Values estimated by a neural network for possibly hypothetical materials:

ML-DFT-r2SCAN predicts that Sc12SnP4C2Se9 (C2/m) has a cohesive energy of 5.32 eV/atom.
ML-DFT-r2SCAN predicts that Cr2Pd2C (R-3m) has a cohesive energy of 4.60 eV/atom.
ML-DFT-r2SCAN predicts that Pt7Sn (C2/m, monoclinic) has a cohesive energy of 5.56 eV/atom.
ML-DFT-r2SCAN gives RaSc2Ga (Cmcm, orthorhombic) a cohesive energy of 3.32 eV/atom.
ML-DFT-r2SCAN predicts that CaSn7 (Fm-3m, cubic) has a cohesive energy of 3.18 eV/atom.
ML-DFT-r2SCAN predicts that Ca3Ag2Si4 (C2/m, monoclinic) has a cohesive energy of 3.84 eV/atom.
ML-r2SCAN+rVV10 predicts that ordered Zr0.25Ti0.75Te2 (R-3m, rhombohedral) has a cohesive energy of 4.25 eV/atom.
ML-DFT-r2SCAN predicts that MoBO3 (Cmcm, orthorhombic) has a cohesive energy of 6.22 eV/atom.
ML-DFT-r2SCAN gives Sc3Ni2Si2 (Pbcm, orthorhombic) a cohesive energy of 5.17 eV/atom.
ML-DFT-r2SCAN gives Cr2Rh9Pt (P4/mmm, tetragonal) a cohesive energy of 5.22 eV/atom.
ML-DFT-r2SCAN gives GeOS (P-4, tetragonal) a cohesive energy of 4.25 eV/atom.
ML-DFT-r2SCAN predicts that Ba2Zn4TeSi3 (P-4m2) has a cohesive energy of 3.04 eV/atom.
ML-DFT-r2SCAN gives CaHf2Ge2B4MoO18 (R-3, rhombohedral) a cohesive energy of 6.41 eV/atom.
ML-DFT-r2SCAN predicts that NaCa4F10 (C2/m) has a cohesive energy of 4.94 eV/atom.
ML-DFT-r2SCAN predicts that HfTi2Al5 (I4/mmm, tetragonal) has a cohesive energy of 4.67 eV/atom.
ML-DFT-r2SCAN predicts that KRe12Ge10Sb2 (P4/mmm) has a cohesive energy of 5.42 eV/atom.
ML-DFT-r2SCAN gives Ge8TeSe7S7O (Cc, monoclinic) a cohesive energy of 3.47 eV/atom.
ML-r2SCAN+rVV10 predicts that K2TiBi2Se6 (C2/m) has a cohesive energy of 3.54 eV/atom.
ML-DFT-r2SCAN gives BaYHfThTe4 (P-1, triclinic) a cohesive energy of 4.81 eV/atom.
ML-DFT-r2SCAN predicts that Na6Mo4W2O21 (P42nm) has a cohesive energy of 5.43 eV/atom.
ML-DFT-r2SCAN gives Sr5InRuO8 (Cccm, orthorhombic) a cohesive energy of 5.18 eV/atom.
ML-DFT-r2SCAN predicts that Y3Nb3Rh9Si2 (P-62m, hexagonal) has a cohesive energy of 6.13 eV/atom.
ML-DFT-r2SCAN predicts that Lu3NbO7 (Cm, monoclinic) has a cohesive energy of 7.17 eV/atom.
ML-DFT-r2SCAN predicts that PdAs3 (Im-3) has a cohesive energy of 3.40 eV/atom.
ML-DFT-r2SCAN gives Ta3Pd13 (Amm2) a cohesive energy of 5.25 eV/atom.
ML-r2SCAN+rVV10 gives Y10Te7As3 (P-3m1, trigonal) a cohesive energy of 5.21 eV/atom.
ML-r2SCAN+rVV10 predicts that BaGeSb2 (P21/m, monoclinic) has a cohesive energy of 3.55 eV/atom.
ML-DFT-r2SCAN predicts that MgNiPd (Amm2, orthorhombic) has a cohesive energy of 3.79 eV/atom.
ML-DFT-r2SCAN predicts that Ce6Ti4AlSb3 (I4/mmm, tetragonal) has a cohesive energy of 4.51 eV/atom.
ML-r2SCAN+rVV10 predicts that Sc2MgGeP4 (P21, monoclinic) has a cohesive energy of 4.50 eV/atom.
ML-DFT-r2SCAN predicts that Mn2RhAu (I-4m2, tetragonal) has a cohesive energy of 4.19 eV/atom.
ML-DFT-r2SCAN predicts that HfScNbGa (Cm, monoclinic) has a cohesive energy of 5.20 eV/atom.